Approximate values from a learned model for materials that may not exist:

[ML-r²SCAN] LiMnO2 [P63/mmc]: mean linear thermal expansion at 300 K = 18.9 ppm/K
[ML-r2SCAN, quasi-harmonic to first order] Ga2Mg3O3PtS5 [P21/c]: mean linear thermal expansion at 300 K by r2SCAN = 8.2 10⁻⁶/K
[ML-r2SCAN, quasi-harmonic to first order] Cu4Mg3Pd3Sb2 [P63/m]: mean linear thermal expansion at 300 K by r2SCAN = 19.4 10⁻⁶/K
[ML-r2SCAN+rVV10, quasi-harmonic to first order] InLi5Se4 [P21/m]: mean linear thermal expansion at 300 K by r2SCAN = 25.5 10⁻⁶/K
[ML-r²SCAN] Nb5MoC6 [Pmma]: mean linear thermal expansion at 300 K = 6.0 ppm/K
[ML-r2SCAN, quasi-harmonic to first order] B4Co3Zn [Pm]: mean linear thermal expansion at 300 K by r2SCAN = 9.4 10⁻⁶/K
[ML-r2SCAN, quasi-harmonic to first order] BeFeZnZr [Cmcm]: mean linear thermal expansion at 300 K by r2SCAN = 10.5 10⁻⁶/K
[ML-r2SCAN+rVV10, quasi-harmonic to first order] S32SnTi15 [P-1]: mean linear thermal expansion at 300 K by r2SCAN = 15.8 10⁻⁶/K